Output of a DFT surrogate (not calculations)

Calculations on NaAlS$_{2}$ in R-3m, no. 166 (temperature: 300) with ML-r²SCAN+rVV10 yield an isotropic average of the lattice thermal conductivity tensor at room temperature without isotopic disorder (phonon Boltzmann equation, r2SCAN meta-GGA) of 7 W m-1 K-1.
Calculations on Zr$_{9}$Sn$_{4}$Pb$_{2}$S$_{24}$ in C2/m, no. 12 (temperature: 300) with ML-r²SCAN+D3 yield an isotropic average of the lattice thermal conductivity tensor at room temperature without isotopic disorder (phonon Boltzmann equation, r2SCAN meta-GGA) of 0.9 W m-1 K-1.
With ML-r²SCAN+rVV10, we obtain for Na$_{2}$AlSiGeTe$_{4}$ in Cc, no. 9 (at 300 K) a κ$_{L}$ (isotopically pure) of 0.5 W m-1 K-1.
Calculations on LiBS in R3m (temperature: 300) with ML-r²SCAN+D4 yield an isotropic average of the lattice thermal conductivity tensor at room temperature without isotopic disorder (phonon Boltzmann equation, r2SCAN meta-GGA) of 26 W m-1 K-1.